Estimated by a model fitted to DFT

Formula; Symmetry; Case; Theory; Result
SiC; -; C-site K with an adjacent C vacancy in the -1 charge state, 3C; ML-r2SCAN; migration barrier 4.77 eV
TiO2; I41/amd; Ni_Ti + V_Ti complex with charge -2, anatase; surrogate r2SCAN; energy barrier for diffusion (excluding formation) 2.34 eV
Si3N4; -; 0 state of diffusing C interstitials, β-phase; surrogate r2SCAN; activation energy for migration 1.12 eV
zinc-blende ZnSe; -; Sc interstitial [+3]; estimated r2SCAN; diffusion barrier 1.35 eV